Task: estimate the ML-DFT-r2SCAN result for a (111) slab of silver diphosphide (space group P21/c, No. 14) (from the bulk band edges).
Answer: IP 5.0 eV